Compound	Space group	Case	Functional	Remark	(0/-) charge transition level above the VBM [eV]
HfTiO4	P-1	Ce on Hf's site	ML-HSE06	further charges may be stable	3.32
KBS3	P21/c	B vacancy	ML-r2SCAN with HSE06 band edges	further charges may be stable	1.03
Ga2O3	C2/m	Mg on Ga's site	ML-HSE06	further charges may be stable	0.79
CaAgP	#194	silver vacancy (V_Ag)	ML-HSE06	further charges may be stable	0.00
AgAs3S5	#12	sulfur-site nitrogen (N_S)	ML-r2SCAN with HSE06 band edges	further charges may be stable	0.00
MgTa2Ir3Sb3	Cc	C on Sb's site	ML-DD-RSH-CAM	further charges may be stable	0.55
MoSe2	#160	selenium-site nitrogen (N_Se)	ML-HSE06	further charges may be stable	0.21
Ge4Se9	#29	selenium-site bromine (Br_Se)	ML-r2SCAN+rVV10 with HSE06 band edges	further charges may be stable	1.27
Ag3Cu3P2S8	#1	sulfur-site chlorine (Cl_S)	ML-r2SCAN with HSE06 band edges	further charges may be stable	1.12
AgCd2AlS4	#121	aluminum-site magnesium (Mg_Al)	ML-HSE06	further charges may be stable	0.31
TiGeO4	#8	oxygen-site chlorine (Cl_O)	ML-r2SCAN with HSE06 band edges	further charges may be stable	3.65
MgBeSe2	#2	selenium vacancy (V_Se)	ML-HSE06	further charges may be stable	3.24
ZnS	R3m	Li on Zn's site	ML-r2SCAN with HSE06 band edges	further charges may be stable	0.29
Ba2OTe	#129	barium-site potassium (K_Ba)	ML-r2SCAN+rVV10 with HSE06 band edges	further charges may be stable	0.27
SrO2	Pnma	F on O's site	ML-DD-RSH-CAM	further charges may be stable	2.80
Mg2TaN3	#36	tantalum-on-magnesium antisite (Ta_Mg)	ML-DD-RSH-CAM	further charges may be stable	4.47